# ML estimates

We ran ML-HSE06 on the ordered Ba0.5Sr0.5ZrO3 (001) surface (P-1) (from the bulk band edges) and found that its E_vac − E_VBM is 5.2 eV.
When the apatite-type barium bromophosphate (11-21) surface (from the bulk band edges) is calculated with ML-HSE06, the E_vac − E_VBM is 6.3 eV.
When the (111) surface of MnCe2Se4 (Fd-3m) (from the bulk band edges) is calculated with ML-r2SCAN, the E_vac − E_VBM is 4.3 eV.
When the C7H12INO (110) surface (P-1) (from the bulk band edges) is calculated with ML-HSE06, the E_vac − E_VBM is 5.9 eV.
We ran ML-HSE06 on the (001) surface of CaZnGeO4 (Pnma) (from the bulk band edges) and found that its E_vac − E_VBM is 7.5 eV.
We ran ML-HSE06 on the ordered SiSb0.5As0.5 (100) surface (I-42d) (from the bulk band edges) and found that its E_vac − E_VBM is 5.0 eV.
When the At2Cl (001) surface (C2) (from the bulk band edges) is calculated with ML-r²SCAN+rVV10, the E_vac − E_VBM is 6.1 eV.
We ran ML-r2SCAN on the (001) surface plane of gallium sesquisulfide (Ga2S3) (Imm2) (from the bulk band edges) and found that its E_vac − E_VBM is 6.2 eV.
When the (111) surface of TlHgPS3 (Cmce) (from the bulk band edges) is calculated with ML-r²SCAN+rVV10, the E_vac − E_VBM is 5.6 eV.
We ran ML-r²SCAN+rVV10 on the ordered CuTe0.5S1.5 (110) surface (Cmc21) (from the bulk band edges) and found that its E_vac − E_VBM is 5.1 eV.
We ran ML-r²SCAN+rVV10 on the C6H16Ag2Cl4N2 (021) surface (P21/c) (from the bulk band edges) and found that its E_vac − E_VBM is 6.5 eV.
We ran ML-r2SCAN on the NaWSbO6 (110) surface (Pbcn) (from the bulk band edges) and found that its E_vac − E_VBM is 8.1 eV.
When the (001) surface of AlTiTaO6 (Pnc2) (from the bulk band edges) is calculated with ML-HSE06, the E_vac − E_VBM is 8.6 eV.
We ran ML-r2SCAN on the (001) surface of LiBaVO4 (Pnma) (from the bulk band edges) and found that its E_vac − E_VBM is 5.8 eV.
When the Sr5P3H (10-11) surface (P63/mcm) (from the bulk band edges) is calculated with ML-r²SCAN+rVV10, the E_vac − E_VBM is 2.8 eV.
We ran ML-r2SCAN on the ZnAl10O16 (02-21) surface (R3m) (from the bulk band edges) and found that its E_vac − E_VBM is 7.0 eV.
We ran ML-HSE06 on the (101) surface plane of dicalcium silicide (Ca2Si) (Pnma) (from the bulk band edges) and found that its E_vac − E_VBM is 3.1 eV.
When the ordered MgTe0.5S0.5 (112) surface (P-4m2) (from the bulk band edges) is calculated with ML-r2SCAN, the E_vac − E_VBM is 6.0 eV.
When the FePS4 (100) surface (I-4) (from the bulk band edges) is calculated with ML-HSE06, the E_vac − E_VBM is 7.1 eV.
When the ordered Ba3Al1.5Ga0.5O5F2 (010) surface (P-1) (from the bulk band edges) is calculated with ML-r2SCAN, the E_vac − E_VBM is 4.0 eV.
When the Ba2RuH6 (331) surface (Fm-3m) (from the bulk band edges) is calculated with ML-HSE06, the E_vac − E_VBM is 4.2 eV.
When the (010) surface plane of bismuth pyrotitanate (Bi2Ti2O7) (C2/m) (from the bulk band edges) is calculated with ML-r2SCAN, the E_vac − E_VBM is 5.7 eV.
We ran ML-r2SCAN on the NdGd14LuO24 (201) surface (P1) (from the bulk band edges) (remark: 4f levels left out) and found that its E_vac − E_VBM is 5.5 eV.
When the LuScSi3Ge15O39 (1-10) surface (P-1) (from the bulk band edges) is calculated with ML-HSE06, the E_vac − E_VBM is 9.0 eV.